Estimated by a model fitted to DFT

| crystal | case | functional | remark | transition level below conduction band (+3/+2) [eV] |
|---|---|---|---|---|
| hafnon, HfSiO4 | first-neighbour pair formed by a single Cu interstitial and the Mg-on-Si substitution | ML-predicted HSE06 | shallow levels aren't counted | 7.21 |